Approximate values from a learned model for real and hypothetical materials (not first-principles results)

crystal, space group, case, method, remark, result
chalcopyrite MgGeP2, -, Fe_Ge, "an ML model of the study of a defect (r2SCAN, against HSE06's band edges)", further charges may be stable, "defect's formation energy in mid-gap, under the growth that favours it 2.1 eV"
Ca5Ga2As6, #55, "Ge_As, in the growth that favours it most", ML-r2SCAN with HSE06 band edges, further charges may be stable, formation energy with Fermi level in mid gap 0.5 eV
BaSnNbN3, #139, "V_Nb, in the growth that favours it most", ML-r2SCAN with HSE06 band edges, further charges may be stable, formation energy with Fermi level in mid gap 3.7 eV
Lu3Mg2CrS8, #166, "V_S, in the growth that favours it most", ML-r2SCAN+rVV10 with HSE06 band edges, further charges may be stable, formation energy with Fermi level in mid gap 2.0 eV